CuPt3Ca3Si2 (P-62m, hexagonal)
functional: ML-r²SCAN
unscreened plasma energy of free electrons: 4.00 eV

TePt3O8 (Imm2, orthorhombic)
functional: ML-r2SCAN+rVV10
unscreened plasma energy of free electrons: 1.50 eV

Bi8Rh3La4 (P-4m2, tetragonal)
functional: ML-r2SCAN+rVV10
unscreened plasma energy of free electrons: 3.73 eV

Nb12TlTe16 (P-3, trigonal)
functional: ML-r2SCAN+rVV10
unscreened plasma energy of free electrons: 1.48 eV

Ta2Co21B6 (Fm-3m)
functional: ML-r²SCAN
unscreened plasma energy of free electrons: 2.66 eV

Cu5Ru15Au4 (Cm)
functional: ML-r²SCAN
unscreened plasma energy of free electrons: 3.89 eV

Ir3Zr8Se4S (R-3m, rhombohedral)
functional: ML-r2SCAN+rVV10
unscreened plasma energy of free electrons: 2.75 eV

La2Ni3PtSn4 (P-4m2)
functional: ML-r²SCAN
unscreened plasma energy of free electrons: 4.30 eV

Sc3PdAu2 (P4/mmm)
functional: ML-r²SCAN
unscreened plasma energy of free electrons: 5.63 eV

Rh6Mg5Ge (Immm, orthorhombic)
functional: ML-r²SCAN
unscreened plasma energy of free electrons: 5.54 eV

NaYPd4Ge2 (P-6m2)
functional: ML-r²SCAN
unscreened plasma energy of free electrons: 5.79 eV

La2MgRh3Si4 (P-4m2)
functional: ML-r²SCAN
unscreened plasma energy of free electrons: 3.93 eV